# Properties predicted by machine learning for known or invented materials (not first-principles results)

With ML-r2SCAN, from the Fermi surface, we obtain for tetragonal Ba<sub>2</sub>TiTa<sub>4</sub>Cl<sub>9</sub> [P4/mmm, no. 123] an average plasma frequency of 1.6 eV.